These calculated values have been blurred a little, so none is exact

| Formula | Space group | System | Method | Remark | Result |
|---|---|---|---|---|---|
| GaSb (gallium antimonide) | F4̄3m | Hf hopping between interstitial positions, zinc-blende, charge state +1, unpaired electrons: 3 | approximate r2SCAN meta-GGA | If the spin changes on the way, to 1 unpaired electrons, the barrier in r2SCAN could be as low as 1.19 eV | 3D migration barrier 1.78 eV |
| diamond-cubic Ge | Fd-3m | S on Ge's site next to interstitial F | approximate HSE06 hybrid DFT | - | E_bind (energy cost of separating the pair) for Fermi energy at the conduction band edge 0.47 eV |
| monoclinic hafnium oxide | - | S–S defect pair (S_O–S_O) | approximate HSE06 hybrid DFT | the host may rearrange around S_O–S_O(+8); S_O–S_O(+8) may not be converged; S_O–S_O(+6) may not be converged; the host may rearrange around S_O–S_O(+6); a level of S_O–S_O may be missing | transition level (+6/+8) above E_v 1.02 eV |
| Si3N4 | P63/m | Al migration by the interstitial mechanism, β-phase, charge +1 | approximate r2SCAN meta-GGA | - | migration barrier E_m in the [0 0 1] direction 0.77 eV |
| wurtzite GaN | P63mc | P on N's site next to a vacancy of Ga | approximate HSE06 hybrid DFT | P_N–v_Ga(0) can rearrange into a lower defect; P_N–v_Ga can rearrange into a lower defect | E_bind (energy cost of separating the pair) for Fermi energy at the valence band edge 1.22 eV |
| c-silicon | - | Sn–Se defect pair (Sn_Si–Se_Si) | approximate HSE06 hybrid DFT | - | E_bind (energy cost of separating the pair) for (Se_Si–Sn_Si)⁺² from Se_Si⁺² + Sn_Si⁰ 0.4 eV |
| 4H-silicon carbide | - | vacancy–S defect pair (V_C–S_C) | approximate HSE06 hybrid DFT | - | E_bind (energy cost of separating the pair) for Fermi energy at the conduction band edge 2.2 eV |
| bixbyite In2O3 | Ia-3 | Ti on In's site next to Zn on In's site | approximate HSE06 hybrid DFT | - | E_bind (energy cost of separating the pair) for (Ti_In–Zn_In)⁰ from Ti_In⁺¹ + Zn_In⁻¹ 0.11 eV |
| α-quartz silica | P3₂21 | vacancy–C defect pair (V_Si–C_Si) | approximate HSE06 hybrid DFT | the host may rearrange around C_Si–v_Si(-1); C_Si–v_Si(-2) has rearranged away from the named sites; the host may rearrange around C_Si–v_Si(-2); C_Si–v_Si(-2) may not be converged; C_Si–v_Si can rearrange into a lower defect | double acceptor level (−2/−1) above E_v 4.12 eV |
| ordered Hf₀.₅Zr₀.₅O₂ | Pc | vacancy–La defect pair (V_O–La_Zr), alloy in an ordered configuration | approximate HSE06 hybrid DFT | - | transition level (−3/−1) above E_v 5.38 eV |
| Y₃Al₅O₁₂ (YAG) | Ia3̄d | Si hopping between interstitial positions, garnet, charge state +2 | approximate r2SCAN meta-GGA | 1 of the search's elastic bands or relaxations gave no result, which could hide a lower path; In r2SCAN a form with the displaced host atom further from the guest, or the host further rearranged, lies up to 0.4 eV below the lowest compact form | 3D migration barrier 0.72 eV |
| cubic diamond (carbon) | - | S–O defect pair (S_C–O_C) | approximate HSE06 hybrid DFT | - | E_bind (energy cost of separating the pair) for (O_C–S_C)⁺¹ from O_C⁰ + S_C⁺¹ 4.17 eV |
| alpha-quartz GeO2 | P3121 | Hf on Ge's site next to Si on Ge's site | approximate HSE06 hybrid DFT | - | donor level (0/+1) above E_v -0.27 eV |
| theta-alumina | C2/m | vacancy–vacancy defect pair (V_O–V_Al) | approximate HSE06 hybrid DFT | - | triple acceptor level (−3/−2) above E_v 5.84 eV |
| wurtzite aluminum nitride | - | vacancy–O defect pair (V_Al–O_N) | approximate HSE06 hybrid DFT | v_Al can rearrange into a lower defect | E_bind (energy cost of separating the pair) for (O_N–V_Al)⁻¹ from O_N⁺¹ + V_Al⁻² 2.52 eV |
| ZrO2 | P21/c | F migration by the vacancy mechanism, monoclinic, on O's site, paired with a vacancy of O, charge +3 | approximate r2SCAN meta-GGA | The guest and the vacancy have formal charges of one sign, so they may repel, and be kept together only by the definition | E_m in the (1 0 0) plane 0.82 eV |
| ZrSiO₄ (zirconium silicate) | I4₁/amd | H–vacancy defect pair (Hᵢ–V_Si) | approximate HSE06 hybrid DFT | the host may rearrange around v_Si–H_i(0); the host may rearrange around v_Si(-1); v_Si can rearrange into a lower defect | E_bind (energy cost of separating the pair) for (V_Si–Hᵢ)⁰ from V_Si⁻¹ + Hᵢ⁺¹ 2.04 eV |
| SrTiO₃ (strontium titanate) | I4/mcm | Ag hopping between interstitial positions, tetragonal, charge state +1 | approximate r2SCAN meta-GGA | - | 3D migration barrier 1.08 eV |
| CuAu-I ordered In₀.₅Ga₀.₅As | - | Zn–Si defect pair (Zn_Ga–Si_In), alloy in an ordered configuration | approximate HSE06 hybrid DFT | - | E_bind (energy cost of separating the pair) for neutral defects 0.85 eV |
| wurtzite zinc oxide | P6₃mc | H–Ag defect pair (Hᵢ–Ag_Zn) | approximate HSE06 hybrid DFT | - | E_bind (energy cost of separating the pair) for neutral defects 2.49 eV |
| 2H-molybdenum disulfide | P6₃/mmc | Re–F defect pair (Re_Mo–F_S) | approximate HSE06 hybrid DFT | the donor level of Re_Mo is probably too deep | E_bind (energy cost of separating the pair) for (F_S–Re_Mo)⁻¹ from F_S⁻¹ + Re_Mo⁰ 0.69 eV |
| HfSiO₄ (hafnium silicate) | I4₁/amd | Y–Al defect pair (Y_Hf–Al_Si) | approximate HSE06 hybrid DFT | - | E_bind (energy cost of separating the pair) for neutral defects 0.36 eV |
| Cu₂O (cuprous oxide) | Pn3̄m | La hopping between interstitial positions, cuprite, charge state +3 | approximate r2SCAN meta-GGA | The lowest form's or the saddle's largest moves, in the smaller cell and then in HSE06, add up to over 0.8 Å, so HSE06's value is less sure | 3D migration barrier 0.04 eV |
| β-gallium oxide | - | vacancy–S defect pair (V_Ga–S_O) | approximate HSE06 hybrid DFT | S_O–v_Ga can rearrange into a lower defect; v_Ga can rearrange into a lower defect | E_bind (energy cost of separating the pair) for (S_O–V_Ga)⁰ from S_O⁰ + V_Ga⁰ 4.33 eV |
| BN (boron nitride) | P6₃/mmc | Sn hopping between interstitial positions, hexagonal, charge state 0, unpaired electrons: 2 | approximate HSE06 hybrid DFT | - | E_m in the (0 0 1) plane 0.19 eV |
| CdTe (cadmium telluride) | F4̄3m | O hopping between interstitial positions, zinc-blende, charge state -2 | approximate HSE06 hybrid DFT | The lowest form's or the saddle's largest moves, in the smaller cell and then in HSE06, add up to over 0.8 Å, so HSE06's value is less sure | 3D migration barrier 1.74 eV |